Surrogate-model predictions

Task: estimate the ML-estimated r2SCAN+rVV10 result for Nb₂C(100)/Cr₃Si(100).
Answer: work of separation W_sep 4.9 J/m²

Q: What does ML-estimated r2SCAN+rVV10 give for CoGe(110)/Cu₂ZnSnS₄(100) (remark: this method failed a lab check: work of separation)?
A: The work of separation W_sep is 1.8 J/m².

Q: What does ML-estimated r2SCAN+rVV10 give for P-3m1 Hf2N2S(0001) on P-3m1 SrMg2Sb2(0001)?
A: The work of separation W_sep is 0.8 J/m².

Q: What does ML-estimated r2SCAN+rVV10 give for Ir(111)/cubic CuI(110) (remark: this method failed a lab check: work of separation)?
A: The work of separation W_sep is 1.4 J/m².